Machine-learning estimates, not calculations

ML-predicted HSE06 gives the gallium-iron pair (Ga_Al–Fe_i) in alpha-Al2O3 (remark: shallow levels aren't counted) an acceptor level (1-/0) above E_v of 7.23 eV. ML-estimated HSE06 gives Al on Ge's site next to interstitial Na in diamond-cubic Ge in Fd-3m a binding energy of the complex (positive means attraction) for Al_Ge^{1-} + Na_i^{1+} -> (Al_Ge–Na_i)^{0} of 0.38 eV. surrogate HSE06 predicts that the zinc-zinc pair (Zn_Y–Zn_Y) in cubic Y2O3 in Ia-3 has a binding energy of the complex (positive means attraction) for E_F at midgap of 0.08 eV. ML-predicted HSE06 gives the sodium-vacancy pair (Na_Zr–V_Zr) in ordered Hf0.5Zr0.5O2 in Pc (ordered arrangement of the alloy atoms) a binding energy of the complex (positive means attraction) for Na_Zr^{3-} + V_Zr^{1-} -> (Na_Zr–V_Zr)^{4-} of 0.47 eV. ML-estimated HSE06 predicts that Y on Ga's site next to a vacancy of Ga in wurtzite GaN in P63mc (remark: shallow levels aren't counted) has a triple acceptor level (3-/2-) above E_v of 2.21 eV. surrogate HSE06 predicts that the yttrium-nitrogen pair (Y_Si–N_i) in low quartz (SiO2) (remark: shallow levels aren't counted) has a double acceptor level (2-/1-) above E_v of 5.36 eV. ML-estimated HSE06 predicts that the hydrogen-lithium pair (H_i–Li_i) in ZB InP has a binding energy of the complex (positive means attraction) for neutral pair from neutral constituents of 0.84 eV. ML-predicted HSE06 gives the complex formed by a silicon vacancy and the vanadium interstitial in zinc-blende Si0.5Ge0.5 (ordered arrangement of the alloy atoms) a binding energy of the complex (positive means attraction) for E_F at the VBM of 1.51 eV. surrogate r²SCAN gives diffusion of interstitial oxygen in diamond-cubic C in Fd-3m (q = -2) a migration barrier of 2.39 eV. surrogate HSE06 predicts that C on Hf's site next to Nb on Hf's site in monoclinic HfO2 in P21/c (remark: shallow levels aren't counted) has a double donor level (1+/2+) above E_v of 0.55 eV. ML-estimated HSE06 gives the complex formed by carbon-site hydrogen and silicon-site vanadium in 4H-SiC a binding energy of the complex (positive means attraction) for neutral pair from neutral constituents of 1.84 eV. ML-r²SCAN gives C migration by the interstitial mechanism in GaP in F-43m (zinc-blende, charge -2) a migration barrier of 1.09 eV. surrogate HSE06 predicts that the vacancy-manganese pair (V_O–Mn_i) in rhombohedral perovskite LaAlO3 has a binding energy of the complex (positive means attraction) for V_O^{2+} + Mn_i^{2+} -> (V_O–Mn_i)^{4+} of -0.15 eV. ML-estimated HSE06 gives interstitial Cl next to interstitial N in zinc-blende GaAs in F-43m a binding energy of the complex (positive means attraction) for Cl_i^{1-} + N_i^{1-} -> (Cl_i–N_i)^{2-} of 0.34 eV. surrogate HSE06 predicts that the silicon-silicon pair (Si_W–Si_W) in 2H-WS2 (remark: shallow levels aren't counted) has a double acceptor level (2-/1-) above E_v of 0.61 eV. estimated HSE06 predicts that the cobalt-silicon pair (Co_i–Si_i) in diamond cubic Si has a binding energy of the complex (positive means attraction) for neutral pair from neutral constituents of 1.56 eV. estimated HSE06 gives the sulfur-chlorine pair (S_O–Cl_i) in wurtzite ZnO a binding energy of the complex (positive means attraction) for S_O^{0} + Cl_i^{1+} -> (S_O–Cl_i)^{1+} of 0.07 eV. ML-estimated HSE06 predicts that Mg on Hf's site next to Zn on Hf's site in HfSiO4 in I41/amd (remark: shallow levels aren't counted) has a double acceptor level (2-/1-) above E_v of 1.28 eV. estimated HSE06 predicts that the iron-sodium pair (Fe_i–Na_i) in zinc-blende AlAs has a binding energy of the complex (positive means attraction) for E_F at midgap of 0.17 eV. ML-estimated HSE06 gives the iron-magnesium pair (Fe_B–Mg_B) in cubic BN a binding energy of the complex (positive means attraction) for Fe_B^{0} + Mg_B^{1-} -> (Fe_B–Mg_B)^{1-} of 0.21 eV. surrogate HSE06 predicts that the barium-rhenium pair (Ba_W–Re_W) in 2H-WSe2 has a binding energy of the complex (positive means attraction) for Ba_W^{0} + Re_W^{1+} -> (Ba_W–Re_W)^{1+} of 0.45 eV. estimated HSE06 predicts that diffusion of interstitial nitrogen in cuprite Cu2O in Pn-3m (q = 0) has a migration barrier of 1.07 eV. ML-estimated r²SCAN predicts that Lu migration by the interstitial mechanism in Ga2O3 in C2/m (β-phase, charge +3) has a migration barrier of 1.33 eV. estimated HSE06 gives the carbon-sulfur pair (C_O–S_O) in cubic Sc2O3 a binding energy of the complex (positive means attraction) for C_O^{2-} + S_O^{0} -> (C_O–S_O)^{2-} of 0.3 eV.